Surrogate-model predictions

[ML-predicted r²SCAN+rVV10] Im-3m Ra(110) on P42/mnm TaO2(110): work of separation = 1.3 J/m²
[ML-predicted r²SCAN+rVV10] Fd-3m Fe3O4(111) on P63/mmc TaS2(0001): work of separation = 1.7 J/m²
[ML-predicted r²SCAN+rVV10] I4/mmm In(110) on P63/mmc Mg(10-11): work of separation = 1.3 J/m²
[ML-predicted r²SCAN+rVV10] disilicon dinitride oxide (100)/KAgO (110): work of separation = 1 J/m²
[ML-predicted r²SCAN+rVV10] silver (110)/KLaO2 (0001) (remark: this method failed a lab check: work of separation): work of separation = 0.3 J/m²
[ML-predicted r²SCAN+rVV10] AgMg(110) on GeO2(100) (rutile structure) (remark: this method failed a lab check: a work of adhesion's change between two substrates): work of separation = 1.4 J/m²
[ML-predicted r²SCAN+rVV10] rubidium iodide (100)/zinc diphosphide (001): work of separation = 0.5 J/m²
[ML-predicted r²SCAN+rVV10] palladium ditelluride (0001)/arsenic telluride (001) (remark: this method failed a lab check: work of separation): work of separation = 0.4 J/m²